Machine-learning estimates for possibly hypothetical materials.

We ran ML-r2SCAN+U+rVV10 shifted to the HSE06 gap on Zn₃OF₁₁ [P-1, no. 2] and found that its efficiency of an ideal solar cell 0.5 μm thick by direct absorption is 19 %.